Machine-learning estimates, not calculations

At the estimated r2SCAN level, gallium hopping between interstitial positions in hexagonal WSe2 (tungsten selenide) (P63/mmc) (bulk 2H, neutral) shows a migration barrier of 1.41 eV.
According to ML-predicted HSE06, F on O's site next to Se on O's site in Si2N2O (Cmc21) has an E_bind for F(O)^{•} + Se(O)^{•} ⇌ (F(O)-Se(O))^{••} (positive if bound) of -0.28 eV.
According to ML-predicted HSE06, Sr on Ga's site next to interstitial Cr in zinc-blende GaAs (F-43m) has an E_bind for Sr(Ga)′ + Cr(i)^{••} ⇌ (Sr(Ga)-Cr(i))^{•} (positive if bound) of 0.94 eV.
According to surrogate HSE06, W on Ti's site next to interstitial Mn in tetragonal SrTiO3 (I4/mcm) has an E_bind for Fermi level at the host's own trapped hole's level (positive if bound) of -0.24 eV.
At the estimated HSE06 level, Ba on C's site next to interstitial Cr in 3C-SiC (F-43m) shows an E_bind for neutral defects (positive if bound) of 2.22 eV.
At the ML-predicted HSE06 level, the calcium–titanium complex (Ca(Si)–Ti(Si)) in β-Si3N4 shows an E_bind for Ca(Si)′′ + Ti(Si)′ ⇌ (Ca(Si)-Ti(Si))′′′ (positive if bound) of -1.03 eV.
At the ML-estimated HSE06 level, Ca on Zr's site next to interstitial N in monoclinic ZrO2 (P21/c) (remark: shallow levels aren't counted) shows a (+1/0) level relative to the valence band maximum of 1.54 eV.
At the surrogate HSE06 level, the beryllium–lithium complex (Be(Ce)–Li(i)) in ceria (CeO2) (remark: shallow levels aren't counted) shows a (0/-1) level relative to the valence band maximum of 1.25 eV.
According to ML-HSE06, the aluminum–magnesium complex (Al(Y)–Mg(Y)) in bixbyite Y2O3 has an E_bind for neutral defects (positive if bound) of 0.56 eV.
At the estimated HSE06 level, the complex formed by scandium on the indium site and an interstitial vanadium atom in bixbyite In2O3 (remark: shallow levels aren't counted) shows a (+2/+1) level relative to the valence band maximum of 2.37 eV.
At the surrogate HSE06 level, the arsenic–tungsten complex (As(Hf)–W(Hf)) in m-HfO2 shows an E_bind for As(Hf)^{•} + W(Hf)^{•} ⇌ (As(Hf)-W(Hf))^{••} (positive if bound) of 0.12 eV.
According to estimated HSE06, the aluminum–bromine complex (Al(Si)–Br(O)) in hafnon (HfSiO4) (remark: shallow levels aren't counted) has a (0/-2) level relative to the valence band maximum of 6.29 eV.
According to surrogate HSE06, the lithium–nitrogen complex (Li(i)–N(i)) in Si-I has an E_bind for Li(i)^{•} + N(i)^{×} ⇌ (Li(i)-N(i))^{•} (positive if bound) of 0.68 eV.
According to ML-predicted HSE06, Ta on Si's site next to interstitial Be in ZrSiO4 (I41/amd) has an E_bind for EF at the VBM (positive if bound) of -0.55 eV.
At the ML-HSE06 level, the cadmium–nitrogen complex (Cd(Sn)–N(O)) in rutile SnO2 shows an E_bind for Cd(Sn)′ + N(O)^{••} ⇌ (Cd(Sn)-N(O))^{•} (positive if bound) of 3.37 eV.
At the ML-estimated HSE06 level, the nitrogen–manganese complex (N(O)–Mn(i)) in corundum (Al2O3) shows an E_bind for N(O)′ + Mn(i)′ ⇌ (N(O)-Mn(i))′′ (positive if bound) of -0.04 eV.
According to surrogate HSE06, the manganese–sodium complex (Mn(Ti)–Na(Ti)) in anatase TiO2 (I41/amd) has an E_bind for EF at the CBM (positive if bound) of -0.28 eV.
At the surrogate HSE06 level, the hafnium–nitrogen complex (Hf(B)–N(i)) in cubic BAs shows an E_bind for Hf(B)^{•} + N(i)^{×} ⇌ (Hf(B)-N(i))^{•} (positive if bound) of 0.51 eV.
According to estimated HSE06, the germanium–selenium complex (Ge(Si)–Se(O)) in alpha-quartz SiO2 has an E_bind for Ge(Si)′ + Se(O)^{×} ⇌ (Ge(Si)-Se(O))′ (positive if bound) of 0.94 eV.
At the estimated HSE06 level, the silver–indium complex (Ag(B)–In(B)) in cubic BN (remark: shallow levels aren't counted) shows a (+1/0) level relative to the valence band maximum of 0.45 eV.
According to ML-HSE06, Se on Si's site next to interstitial K in zinc-blende SiGe (F-43m) (an ordered alloy) (remark: shallow levels aren't counted) has a (+3/+2) level relative to the valence band maximum of 0.06 eV.
According to ML-estimated HSE06, Be-site Mg adjacent to Be-site Ag in bromellite (BeO) has an E_bind for neutral defects (positive if bound) of 0.22 eV.
At the surrogate HSE06 level, the germanium–vacancy complex (Ge(Sc)–Vac(Sc)) in C-type Sc2O3 (remark: shallow levels aren't counted) shows a (-2/-4) level relative to the valence band maximum of 4.72 eV.
According to estimated HSE06, C on O's site next to Re on Zr's site in HfZrO4 (Pc) (an ordered alloy) has an E_bind for C(O)^{••••} + Re(Zr)^{•} ⇌ (C(O)-Re(Zr))^{•••••} (positive if bound) of 0.38 eV.